A fitted model's guesses for known or invented materials (not simulated directly):

## amorphous Fe60Hf26Si14 oxide
ML-r2SCAN+rVV10 results
remark: a learned potential made the glass
E_form: -2.73 eV per atom

## a-HfO2 covered by crystalline Mo3Ti, interfacial oxygen 7 nm⁻²
ML-r2SCAN results
remark: a learned potential made the glass; this method failed a lab check
EWF: 4.22 eV

## Sb (0001) on a N-ended antiperovskite-structured Ti3AlN (111) substrate
ML-r2SCAN+rVV10 results
remark: this method failed a lab check
interfacial cleavage energy: 1.03 J m-2

## Sc4PdGa (space group Cm)
ML-r2SCAN results
ħω_p: 1.94 eV

## AlAs7H8 (space group No. 225)
ML-r2SCAN results
shear modulus μ: 8.3 GPa

## Al0.3125Ga0.6875P/In0.125Ga0.875As0.75P0.25 on GaAs(001)
ML-HSE06 with spin–orbit coupling results
remark: this method failed a lab check
barrier height for holes going from the first layer to the second layer: -0.40 eV

## I-43m Li3NbO4(110) on P4/nmm SnO(001)
ML-r2SCAN+rVV10 results
remark: this method failed a lab check
work of separation (WoS): 0.30 J m-2

## V5Zn6Fe3O20 (space group P42/mmc)
ML-r2SCAN+U results
predicted E_g: 0.58 eV

## CoMoP2 (space group No. 204)
ML-r2SCAN results
formation energy from the elements: -0.55 eV per atom

## Tl2Sc3Ca3TeI18 (space group No. 15)
ML-r2SCAN+rVV10 results
formation energy from the elements: -1.32 eV per atom

## Te3W2O15 (space group No. 6)
ML-HSE06 results
high-frequency relative permittivity: 4.10

## a-SnO2–In2O3–SiO2 (59.5 mol% SnO2, 19 mol% In2O3, 21.4 mol% SiO2)
ML-r2SCAN+rVV10 results
remark: a learned potential made the glass
density ρ: 5.94 g cm⁻³

## a-SiO2 covered by crystalline Hf3ZrC4
ML-r2SCAN results
remark: a learned potential made the glass
unrelaxed W_sep: 1.01 J m-2

## Al alloyed with Nb (T = 700 K)
ML-r2SCAN results
free energy change per solute atom on segregation from the bulk to grain boundaries: -0.37 eV

## a-Ga7Ge7As19Te67 (at.%)
ML-HSE06 results
remark: a learned potential made the glass
predicted band gap (tail states excluded): 1.31 eV

## film of LaCu2 on AlN (10-10)
ML-r2SCAN with HSE06 band edges results
remark: this method failed a lab check
Schottky barrier Φ_n: 2.75 eV